# Properties predicted by machine learning for materials that may not exist

formula	symmetry	case	functional	remark	result
InGaSb (In fraction 0.5)/AlGaSb (Al fraction 0.875) interface, (001) orientation, at the in-plane lattice constant of In$_{0.9375}$Al$_{0.0625}$As	-	-	ML-HSE06 + SOC	this method failed a lab check	CBO (second layer − the first layer) 0.45 eV
Nb$_3$Au$_2$/In$_2$AsP(001) metal-semiconductor junction	-	-	ML-r2SCAN with HSE06 band edges	this method failed a lab check	electron Schottky barrier -0.03 eV
Ge$_2$O$_7$Zn$_3$	P3$_2$	-	ML-r2SCAN meta-GGA	without LO-TO splitting	ω$_{max}$(Γ) 850 cm-1
fcc palladium	-	dilute-limit Ni incorporation	ML-r2SCAN meta-GGA	-	dissolution energy from the elemental solute 0.03 eV
amorphous B-Mg-Zr-O (cation ratio B:Mg:Zr = 60:31:9)	-	-	ML-r2SCAN meta-GGA	a learned potential made the glass	zero-frequency dielectric constant 7.17
KTa0.5Nb0.5O3/Ba0.5Sr0.5TiO3 on GdScO3(001)	-	-	an ML model of a dielectric-dependent hybrid + SOC	this method failed a lab check	CBO (second layer − the first layer) 0.27 eV
Rh(111) deposited on HfGeO$_4$(112)	-	-	ML-r2SCAN+rVV10 with HSE06 band edges	-	electron Schottky barrier 3.10 eV
Ta$_2$Se contact to 1L h-BN	-	-	ML-r2SCAN+rVV10 with HSE06 band edges	this method failed a lab check	electron Schottky barrier 2.65 eV
AlAs(100) deposited on KInTe$_2$(110)	-	-	ML-r2SCAN+rVV10 with HSE06 band edges	-	VBO (film − the substrate) 0.42 eV
Nb3In on Si(111)	-	-	ML-r2SCAN meta-GGA	-	interfacial energy -0.03 J/m2
Nb$_5$N$_6$(0001)/B$_6$P(0001) interface	-	-	ML-r2SCAN+rVV10	this method failed a lab check	work of separation W$_{sep}$ 2.88 J/m2
Ge0.96875Sn0.03125/Al0.75Ga0.25As0.8125P0.1875 on Si0.5Ge0.5(001)	-	-	ML-HSE06 + SOC	this method failed a lab check	VBO (first layer − the second layer) 1.25 eV
Al$_2$BiCu$_2$Pd$_2$Ti	P-4m2	-	ML-r2SCAN meta-GGA	-	formation energy per atom -0.40 eV atom⁻¹
(210) AgSnTi$_6$ surface	Pm-3	-	ML-r2SCAN meta-GGA	-	surface energy 1.89 J/m2
amorphous O85W15 at 1.858 g/cm³	-	-	ML-r2SCAN+rVV10	a learned potential made the glass	tensile modulus 39.9 GPa
YC$_2$/AlGaN$_2$(0001) metal-semiconductor junction	-	-	ML-r2SCAN with HSE06 band edges	this method failed a lab check	electron Schottky barrier 0.94 eV